Output of a DFT surrogate for real and hypothetical materials (not first-principles results):

ML-r2SCAN run on BaCaMgZnO₄ (space group C2/c, no. 15) finished: average linear thermal expansion coefficient at 300 K = 12 ppm/K
ML-r2SCAN+rVV10 run on amorphous 66.2SnO₂·27.4Ta₂O₅·6.4GeO₂ (remark: a learned potential made the glass) finished: formation energy E_f = -2.3 eV atom⁻¹
ML-HSE06 with spin–orbit coupling run on junction between In₀.₂₅Al₀.₆₈₇₅Ga₀.₀₆₂₅P and AlGaP (Al content 81.25%), (001) orientation, at the in-plane lattice constant of GaAs (remark: this method failed a lab check) finished: VBM of In₀.₂₅Al₀.₆₈₇₅Ga₀.₀₆₂₅P relative to Al₀.₈₁₂₅Ga₀.₁₈₇₅P = 0.0 eV
an ML model of the study of adsorption in HSE06+D4 (starting from r2SCAN's structures) run on BaAl2Bi2O (space group P4/mmm), (001) surface finished: ΔE_Cl* (HSE06+D4) = -1.7 eV
ML-r2SCAN+rVV10 run on amorphous Hf45Zn33W17Ag5 oxide (remark: a learned potential made the glass) finished: formation energy E_f = -2.8 eV atom⁻¹
ML-r2SCAN run on L12 Ni₃In(1 1 1) surface finished: work function φ = 4.6 eV
ML-r2SCAN+rVV10 run on Hf₄B₃I (space group P6₃/mmc, no. 194) finished: G = 96 GPa
ML-r2SCAN with HSE06 band edges run on calcium gallium tantalum oxide (CaGaTaO₅) (space group C2/c, no. 15), Mo_Ta center, Δμ at the growth limit of lowest defect ΔHf (remark: further charges may be stable) finished: formation energy with the Fermi level at midgap = 0.1 eV
ML-RPBE run on barium zinc oxide (Ba₃Zn₂O₅) (space group C2, no. 5), (1 1 2)-oriented surface finished: DFT (RPBE) adsorption energy for C* = 4.0 eV
ML-r2SCAN run on platinum gallium antimonide (PtGaSb) (space group F4̄3m, no. 216) finished: bulk modulus K = 118 GPa
ML-r2SCAN run on amorphous Y80Mo20 oxide (remark: a learned potential made the glass) finished: ε(0) = 19
ML-r2SCAN+rVV10 run on PtTe/MoSSe monolayer (Se side down) finished: work per unit area to rigidly separate the interface = 0.3 J m⁻²
ML-r2SCAN+rVV10 run on SrCd₃In₇Ag₆Sn₃Pt(0 0 1) surface (space group Cmm2, no. 35) finished: surface energy = 0.8 J m⁻²
ML-HSE06 run on PbCu(ThO4)(OH)2 (space group P21/m) finished: high-frequency dielectric constant = 4.2
ML-HSE06 run on La2HfN2Se2 (space group I4/mmm) finished: high-frequency dielectric constant = 8
ML-r2SCAN run on GaGeP (space group R3m, no. 160) finished: mean κ_lat at 300 K with no phonon–isotope scattering (r2SCAN phonon BTE) = 49 W/(m K)
ML-r2SCAN run on Ni2Sn5 (space group I4/m), (100) surface finished: surface energy = 0.5 J m⁻²
ML-PBEsol run on In₂BSe(0 1 0) surface (space group Cmcm, no. 63) finished: surface energy = 0.2 J m⁻²
ML-r2SCAN run on Li₅NIBr (space group Imm2, no. 44), neutral V_I center, I-rich finished: formation energy = 3.8 eV
ML-r2SCAN run on ZrO₂–crystalline Os interface (remark: a learned potential made the glass) finished: unrelaxed Wad = 1.7 J m⁻²
ML-RPBE run on MgZnSeS(213̄1) surface (space group R3m, no. 160) finished: DFT (RPBE) adsorption energy for O* = 1.2 eV
ML-r2SCAN run on intermetallic AgZn₄In(1 1 0) surface (space group F4̄3m, no. 216) finished: work function φ = 4.2 eV
ML-r2SCAN run on ytterbium silicide (YbSi) (space group Cmcm, no. 63) finished: bulk modulus K = 67 GPa
ML-r2SCANh run on lithium zinc aluminum sulfide (LiZnAlS₃) (space group Cc, no. 9) finished: total (electronic + ionic) dielectric constant = 7
ML-r2SCAN with HSE06 band edges run on magnesium platinum oxide (Mg₂Pt₃O₈) (space group P4₃32, no. 212), F_O center, Δμ at the growth limit of lowest defect ΔHf (remark: further charges may be stable) finished: formation energy with the Fermi level at midgap = 1.5 eV
ML-HSE06 run on Na2ZnSn2Te6 (space group P1) finished: high-frequency dielectric constant = 7.0
ML-r2SCAN+rVV10 run on calcium cadmium fluoride (CaCd₂F₆) (space group Pmmn, no. 59), (0 0 1)-oriented surface finished: ionisation energy = 8.4 eV
ML-r2SCAN run on Rh (space group Im-3m), dilute Mn solute finished: ΔH_sol (elemental solute reference) = -1.0 eV
ML-r2SCAN run on chromium indium telluride (Cr₃In₂Te₂) (space group R3̄m, no. 166) finished: formation energy = -0.1 eV atom⁻¹
ML-r2SCAN run on Ti3InC (space group Cmcm) finished: unscreened plasma frequency = 3.2 eV
ML-r2SCAN with HSE06 band edges run on gallium oxide (Ga₂O₃) (space group R3̄c, no. 167), Mg_Ga center, Δμ at the growth limit of lowest defect ΔHf (remark: further charges may be stable) finished: formation energy with the Fermi level at midgap = 0.9 eV
ML-r2SCAN+rVV10, without spin-orbit coupling, over all directions run on Ga2Ge9Se24 (space group P21) finished: electron band mass = 1.0 m_e